Estimates, from a fitted model

# ML-estimated shear modulus [GPa]; ML-estimated Debye temperature Θ_D [kelvin]; ML-estimated H_V [HV]; ML-estimated point of fusion [K]; ML-estimated highest phonon frequency [cm-1]
HfC₀.₂₄₅B₀.₇₃₅ is 150 476 1900 3000 770
Dy₂Ni₁.₉₄Cd₀.₉₈Si₀.₀₂ is 33 242 400 1200 223
NbP2 is 120 601 1200 1900 453
TaC₀.₈₃₃B₀.₁₄₇ is 200 531 2500 3400 790
Fe₀.₈₉Ni₀.₁₁ is 68 422 260 1600 314
Sm₂C₂O₇ is 47 422 470 1500 1520
Ag₂Zn₂Te₂Se₉ is 14 176 190 780 240
CoRu₃ is 150 500 370 2000 252
Fe₀.₉₈Ni₀.₀₂ is 78 459 250 1700 305
K₃SbO₄ is 19 298 170 1400 652
Cr2SnC is 64 374 260 1600 609
IrAs₃O₉ is 52 407 900 1100 890
Bi₀.₅₃Sb₁.₄₇Se₃ is 16 175 90 900 214
CoFeCr₂ is 90 472 380 1600 289
Cu₁.₀₆As₀.₉₆Ir₀.₁₉₆Rh₀.₇₈₄ is 48 273 420 1200 275
Lu₃.₈Mg₀.₂Fe₀.₆₇Ga₁₂ is 47 291 430 1200 249
CoTmC is 68 358 800 1900 772
KSe₄SnY [P2₁] is 12 173 180 1200 255
Cu₂Ge₀.₉₄Ga₀.₀₆Se₃ is 22 240 260 990 285
La₂F₅ [I4₁/amd] is 32 315 360 1500 389
TaNbFe2O8 is 79 502 900 1800 847
Zr₀.₈Al₀.₂Se₀.₉ is 51 320 505 1900 320
Be₂Sc is 69 672 784 1700 592
Mg₂Si₀.₄₄Sn₀.₃₈₅Ge₀.₁₆₅Bi₀.₀₁ is 40 438 440 1200 279